1. Pt3Sn (111)/Y2SiO5 (001) (X2 oxyorthosilicate structure): ML-r²SCAN+rVV10 with HSE06 band edges Schottky barrier Φ_n 3.88 eV
2. Cs2ZrCl6 (110) with a monoclinic ZrO2 (111) overlayer, coincidence cell 2: ML-r²SCAN+rVV10 (remark: this method failed a lab check) ideal work of separation 0.37 J m⁻²
3. (11-20) KLa5Ti5O18 surface [R3], from the bulk band edges: ML-HSE06 E_vac − E_VBM 7.01 eV
4. La2Ce4Y2Ti4C9 [P63mc]: ML-r²SCAN, quasi-harmonic to first order average linear CTE at 300 K (r2SCAN) 6.8 ppm/K